Estimates, from a fitted model

For each compound: ML-estimated Debye temperature [kelvins]; ML-estimated volume per atom [Å³ per atom]; ML-estimated melting temperature [kelvins]; ML-estimated thermal conductivity [W/(m K)]; ML-estimated Young's modulus [GPa]
Ta6Sn6Tb: 307 21.0 1908 7.5 197
Pb2TaGdO6: 302 14.68 1770 1.39 133
CuLaSi3: 425 18.06 1446 27.2 144
Mo2AlC: 510 12.98 2185 27.5 280
ZrB6: 746 9.09 2570 47.2 250
TeS2: 177 26.2 567 1.79 30.1
RhZnSc: 311 16.37 1453 28.5 129
Ni4AlMg: 431 12.40 1440 29.7 183
PtIn: 234 19.33 1519 43.6 137
Tl0.4Al0.4In0.2Te0.9Se0.1: 152 30.9 1022 0.386 34.6
Ce0.8918La0.0182Fe4Sb11.97: 303 22.2 1221 1.95 142
Co1.25Si0.05Ge0.95: 406 12.69 1259 7.2 203
Ti2Ag2Sb2O: 206 18.42 1253 1.16 80
Ca2Ti2Bi2OF2: 237 18.97 1490 1.45 87
Ba6NiAs2: 146 38.1 1078 0.53 28.3
Mn2SnPt: 233 16.21 1513 8.1 107